Estimates, from a fitted model

Columns: ML-estimated bulk modulus [gigapascals]; ML-estimated volume per atom [Å^3]; ML-estimated enthalpy of formation [eV/atom]
LiAs₂: 34.4 20.6 -0.37
NaAsPO₅: 60 12.10 -2.10
Si₂FeAgO₆: 117 11.22 -2.31
ErPOS₃: 47.0 20.6 -1.70
ruthenium monohydride: 261 7.95 0.05
Fe₃P₀.₆₅S₀.₃₅: 155 11.86 -0.30
PtIn3: 90 21.9 -0.41
Ge₄STe₂: 31.0 24.9 -0.17
NbIrBe: 248 13.52 -0.52
Sb₂S: 38.7 26.7 -0.18
SrCeFe: 23.5 32.3 0.03
Tb₅Y₁₁O₂₄: 145 15.05 -3.91
hexagonal Ca₃S (P6₃/mcm): 31.5 32.5 -1.18
tetragonal NaLi₃ (I4/mcm): 10.3 25.3 -0.01
VCoO₄: 85 11.34 -1.88
FeNb₃Se₆: 77 19.77 -0.91